Estimated by a model fitted to DFT

ML-predicted HSE run on tetragonal strontium titanate (space group #140), Fe–N complex (Fe_{Ti}–N_{O}) (remark: shallow levels aren't counted) finished: transition level ε(+/3+) measured from the VBM = 1.53 eV